Estimated by a model fitted to DFT

ML-estimated r2SCAN+rVV10 gives a ScSi(010) [Cmcm]/Cr3C2(100) [Pnma] junction a work of separation of 3.6 J/m². ML-estimated r2SCAN+rVV10 predicts that a HfSiS(001) [P4/nmm]/SrRuO3(010) [Pnma] junction has a work of separation of 0.7 J/m². ML-estimated r2SCAN+rVV10 gives a Hf(0001) [P6_3/mmc]/Ag2ZnSnS4(001) [I-42m] junction (remark: this method failed a lab check: work of separation) a work of separation of 3.2 J/m². ML-estimated r2SCAN+rVV10 predicts that a NbTe4(100) [P4/mcc]/MoTe2(001) [P2_1/m] junction has a work of separation of 0.3 J/m². ML-estimated r2SCAN+rVV10 predicts that I41/amd ScVO4(101) on P-3m1 ZrSe2(0001) has a work of separation of 0.4 J/m². ML-estimated r2SCAN+rVV10 gives an Os(0001) [P6_3/mmc]/LaPd3(110) [Pm-3m] junction a work of separation of 3.7 J/m². ML-estimated r2SCAN+rVV10 gives an YPO4(110) [I4_1/amd]/SiSe2(100) [Ibam] junction a work of separation of 0.2 J/m². ML-estimated r2SCAN+rVV10 gives a HfB2(0001) [P6/mmm]/ThTe(111) [Pm-3m] junction a work of separation of 3.9 J/m². ML-estimated r2SCAN+rVV10 gives a CuSe2(010) [Pnnm]/Pd2B(110) [Pnnm] junction a work of separation of 1.2 J/m². ML-estimated r2SCAN+rVV10 predicts that Fd-3m LaNi2(110) on Pnma Cd2GeAs4(001) (remark: this method failed a lab check: work of separation) has a work of separation of 2 J/m². ML-estimated r2SCAN+rVV10 predicts that a Be(0001) [P6_3/mmc]/Si3N4(0001) [P6_3/m] junction (remark: this method failed a lab check: work of separation) has a work of separation of 2.3 J/m². ML-estimated r2SCAN+rVV10 predicts that P-3m1 TiTe2(0001) on Pnma YF3(101) (remark: this method failed a lab check: work of separation) has a work of separation of 0.2 J/m². ML-estimated r2SCAN+rVV10 predicts that a ScB2(0001) [P6/mmm]/ThIr5(0001) [P6/mmm] junction has a work of separation of 6.7 J/m². ML-estimated r2SCAN+rVV10 gives a Ti2O3(11-20) [R-3c]/PbTe(100) [Fm-3m] junction (remark: this method failed a lab check: work of separation) a work of separation of 0.7 J/m². ML-estimated r2SCAN+rVV10 gives a RbI(100) [Fm-3m]/ZnP2(001) [P4_32_12] junction a work of separation of 0.5 J/m². ML-estimated r2SCAN+rVV10 gives a NiB(010) [Cmcm]/LuIr2(110) [Fd-3m] junction a work of separation of 3.7 J/m². ML-estimated r2SCAN+rVV10 predicts that a RbSmO2(0001) [R-3m]/SrIn2P2(0001) [P6_3/mmc] junction has a work of separation of 0.5 J/m². ML-estimated r2SCAN+rVV10 predicts that a NbIr3(110) [Pm-3m]/TmIn3(100) [Pm-3m] junction has a work of separation of 4 J/m². ML-estimated r2SCAN+rVV10 gives a TaNi2(001) [I4/mmm]/MgAg(110) [Pm-3m] junction a work of separation of 3.1 J/m². ML-estimated r2SCAN+rVV10 gives a ZnAs(001) [Pbca]/GaP(100) [F-43m] junction a work of separation of 1 J/m². ML-estimated r2SCAN+rVV10 gives a MgTi2O5(001) [Cmcm]/Ge(100) [Fd-3m] junction a work of separation of 0.8 J/m². ML-estimated r2SCAN+rVV10 gives a MoSi2(110) [I4/mmm]/CsHgF3(100) [Pm-3m] junction (remark: this method failed a lab check: work of separation) a work of separation of 2.1 J/m². ML-estimated r2SCAN+rVV10 predicts that a SrZrO3(101) [Pnma]/CdS(100) [F-43m] junction has a work of separation of 1.1 J/m². ML-estimated r2SCAN+rVV10 predicts that a TaSi2(0001) [P6_422]/Nb2GaC(0001) [P6_3/mmc] junction has a work of separation of 5.1 J/m².